formula  space group  method  magnetic moment per atom [μB/atom]
rhombohedral BaAu2Bi2  R3, #146  ML-r2SCAN+rVV10  0.000
cubic ordered Al0.75Ga0.25Sb  P-43m, #215  ML-DFT (r2SCAN)  0.000
orthorhombic Mg6Nb2VN9  Cmc2_1, #36  ML-DFT (r2SCAN)  0.000
tetragonal Ag2CdSiTe4  I-42m, #121  ML-HSE06+D3  0.000
Mg2NbN3  P-3m1  ML-DFT (r2SCAN)  0.000
orthorhombic Na7SrLi2Nb7O23  Pna2_1, #33  ML-DFT (r2SCAN)  0.000
orthorhombic CaCdOs2O8  Cmmm, #65  ML-DFT (r2SCAN)  0.000
Sr7Zn3GeBr6O9  P-1  ML-DFT (r2SCAN)  0.000
cubic Y12Ru6Sr  Im-3, #204  ML-DFT (r2SCAN)  0.017
Cu2La3Al  P21/m  ML-DFT (r2SCAN)  0.006
trigonal Sr2Ca6MgPb3O12  P-3m1, #164  ML-r2SCAN+rVV10  0.000
orthorhombic Pb7Bi4Se13  Fmm2, #42  ML-DFT (r2SCAN)  0.000